Calculated results with some random noise added

| crystal | symmetry | case | method | remark | result |
|---|---|---|---|---|---|
| α-quartz SiO2 | - | F_O-H_i pair | approximate HSE06 | - | transition level above valence band (+2/0) 2.99 eV |
| beta-Ga2O3 | C2/m | Zr on the Ga sublattice adjacent to the Cl-on-O substitution | approximate HSE06 | the host may rearrange around Cl_O–Zr_Ga(0); at or just beyond a band edge in HSE06 | +2/0 level, VBM-referenced 4.38 eV |
| polar orthorhombic HfO2 | - | Sr_Hf substitutional defect with Y on the Hf sublattice as its nearest neighbour | approximate HSE06 | - | transition level above valence band (-1/-3) 1.51 eV |
| hexagonal GaN | - | C on N's site next to Mg on Ga's site | approximate HSE06 | - | ε(+4/+2) above the valence band maximum 0.64 eV |
| silicon | - | substitutional Zn on the Si site and Se on the Si sublattice on neighbouring sites | approximate HSE06 | at or just beyond a band edge in HSE06 | transition level for 0/-1 relative to the VBM 1.39 eV |
| diamond (C) | - | nearest-neighbor pair of a Sn atom occupying a C site and substitutional Be on the C sublattice | approximate HSE06 | - | +1/0 ionization level above the VBM -0.17 eV |
| zinc-blende InP | - | complex of the Se_P substitutional defect and the P vacancy at nearest-neighbour separation | approximate HSE06 | the host may rearrange around Se_P–v_P(0) | location of ε(+2/0) above the valence band edge 0.44 eV |
| α-quartz GeO2 | P3121 | magnesium at a germanium site | approximate HSE06 | the host may rearrange around Mg_Ge(0) | E(0/-1) − E_VBM 2.54 eV |
| cubic Sc2O3 | Ia-3 | Al-on-Sc substitution adjacent to N substituting for O | approximate HSE06 | Al_Sc–N_O(+5) can rearrange into a lower defect; the host may rearrange around Al_Sc–N_O(+5) | transition level above valence band (+5/+4) 0.57 eV |
| bixbyite In2O3 | Ia-3 | single F interstitial directly beside N at a site normally held by O | approximate HSE06 | N_O–F_i(+3) can rearrange into a lower defect; N_O–F_i(+3) is lower with its parts further apart; N_O–F_i(+1) can rearrange into a lower defect; the host may rearrange around N_O–F_i(+1); N_O–F_i can rearrange into a lower defect | ε(+3/+1) − E_V 0.93 eV |
| hafnon, HfSiO4 | - | F_O-Y_Hf complex | approximate HSE06 | the host may rearrange around F_O–Y_Hf(-2) | ε(0/-2) referenced to the valence band edge 5.45 eV |